A fitted model's guesses for real and hypothetical materials:

Within ML-r2SCAN+rVV10, amorphous Ta70Hf19Zn7Al4 oxide (remark: a learned potential made the glass) is found to have a formation energy of -3.10 eV/atom. Within an ML model of a dielectric-dependent hybrid+SOC, a La$_{0.5}$Bi$_{0.5}$Ga$_{0.5}$In$_{0.5}$O$_{3}$/K$_{0.5}$Na$_{0.5}$TaO$_{3}$ heterostructure, pseudomorphic on LaAl$_{0.75}$In$_{0.25}$O$_{3}$(001) (remark: this method failed a lab check) is found to have a conduction band offset of K$_{0.5}$Na$_{0.5}$TaO$_{3}$ with respect to La$_{0.5}$Bi$_{0.5}$Ga$_{0.5}$In$_{0.5}$O$_{3}$ of -0.94 eV. Within ML-hybrid DFT (HSE06), silicon substituting for aluminum in CuAu-ordered CuAlS$_{2}$ (remark: further charges may be stable) is found to have a transition level ε(+1/0) measured from the VBM of 2.09 eV. Within ML-r2SCAN+rVV10 with HSE06 band edges, Bi(0001) on BaWO4(101) (scheelite structure) is found to have a barrier height Φ$_{Bn}$ of 3.30 eV. Within ML-DFT (r2SCAN), AgRe on amorphous HfO2 with 7 O/nm² between them (remark: a learned potential made the glass) is found to have an unrelaxed W$_{sep}$ of 2.32 J/m². Within ML-HSE06+SOC, an InGaAs (31.25% In)/In$_{0.5625}$Al$_{0.4375}$As$_{0.875}$P$_{0.125}$ heterostructure, pseudomorphic on InP(001) (remark: this method failed a lab check) is found to have a valence band offset of In$_{0.3125}$Ga$_{0.6875}$As with respect to In$_{0.5625}$Al$_{0.4375}$As$_{0.875}$P$_{0.125}$ of 0.35 eV. Within ML-r2SCAN+rVV10 with HSE06 band edges, the Xe (111)/Ba$_{2}$TiO$_{4}$ (001) interface is found to have a valence band offset of Xe with respect to Ba$_{2}$TiO$_{4}$ of -2.81 eV. Pd$_{3}$Te$_{4}$ (0001) (R-3m) covered by hexagonal CdSe (0001)A was studied in ML-r2SCAN+rVV10 (remark: this method failed a lab check), where its W$_{sep}$ equals 0.49 J/m².